Learned estimates of DFT results for known or invented materials (not calculations)

With ML-r2SCAN+rVV10 with HSE06 band edges, we obtain for ZrSe2 monolayer contacted by RuAl (110) (remark: this method failed a lab check) an n-type Schottky barrier of 0.36 eV.